Predictions of a model fitted to DFT for real and hypothetical materials (not calculations)

At the ML-r²SCAN level, Ca₅Ir₂Nb₈Rh₆Zn₃ (No. 47) shows an estimated bandgap of 0.00 eV. At the ML-r²SCAN level, O₄Rb₂U (No. 139) shows an optical dielectric constant calculated with r2SCAN of 3.54. According to ML-r2SCAN with HSE06 band edges, the V_Th defect in Cs₂O₁₂ThU₃ (No. 166) (remark: further charges may be stable) has a (0/-) charge transition level above the VBM of 1.30 eV. At the ML-r2SCAN+rVV10 level, monolayer WSSe (Se side down) on Cu(110) shows an energy per unit area to separate the interface into unrelaxed slabs of 0.87 J/m². According to ML-r2SCAN+U, Fe₃Mn₃Na₄O₁₆Sb₂ (No. 1) (remark: without LO-TO splitting) has a maximum zone-center phonon frequency (no LO-TO splitting) of 718 cm^-1. At the ML-r2SCAN+rVV10 level, the V_Te⁰ defect in As₂Hg₂Sr₃Te₂ (No. 166) (Te-rich chemical potentials) shows a formation energy of 3.37 eV. At the ML-r2SCAN+U and HSE06 level, F₆MnPd (No. 148) shows an ε(0) of 6.7. According to ML-r2SCAN+U, CaCoF₅ (No. 15) (temperature: 300 K) has an isotopically pure κph of 2.37 W/(m·K).